Estimates, from a fitted model

For each compound: ML-estimated thermal conductivity [W/(m K)]; ML-estimated formation energy [eV/atom]; ML-estimated volume per atom [Å³/atom]
CdBiPt, 15.5 -0.28 22
TlBiSeC, 1.24 0.10 25
Al0.31B0.69N (P63mc), 46.5 -1.3 7.5
C₂Er₂O₁₆Pb₃Sr₃, 1.22 -2.3 13.7
CrTbSe₃, 1.49 -1.4 21
LiFeSe₂, 4.44 -0.76 22
Zr₉Ti₃In₄S₃₀, 1.51 -1.5 22
K4Li2Ta2SiSe10, 0.63 -1.2 27
CdHg₂S₃, 1.25 -0.41 25
KAl0.1Sc0.9F4, 2.93 -3.9 15.0
Fe₂Ge₂O₇, 8.4 -1.8 11.7
PO₂, 5.0 -2.2 13.5
V₄Ag₃O₈, 2.89 -1.9 11.3
Li6SiO5, 4.52 -2.5 9.1
YAsRu, 9.7 -1.0 18.5
La3In5O12, 4.53 -2.6 14.4
Mg₂Ge₀.₉Si₀.₁, 4.26 -0.35 22
CuSnPt₂, 56 -0.43 15.3
EuS₃, 2.49 -1.4 22
Tl₂PbSe₃, 0.423 -0.34 28
NaEuTe4Ga3S2, 0.92 -1.0 28
Li₅RbSe₁₂, 0.91 -0.68 24
Ho₃NbS₇, 0.83 -1.9 20
CaAg₆O₄ (Pnna), 1.13 -0.74 15.6
Cd₃AsS₄Cl, 0.83 -0.65 23
Li3SnAs7, 1.72 -0.34 22
scandium(II) oxide (ScO), 36.9 -3.2 11.3
Zr₃S₄Cl, 8.0 -1.9 20
Zr₀.₆₆Ti₀.₃₄CoSb, 12.3 -0.74 18.0
Al2NiSe4, 3.99 -0.9 22
YbB₁₁.₈₈O₀.₁₂, 24.5 -0.33 8.0
LiScTe₂, 1.60 -1.4 26